# Machine-learning estimates for materials that may not exist

With ML-r2SCAN meta-GGA, we obtain for La$_4$NiPt$_3$ (#123) a saturation magnetization of 0.028 T.
With ML-r2SCAN+rVV10, we obtain for CoAlPO$_4$ (#74) a saturation magnetization of 0.003 T.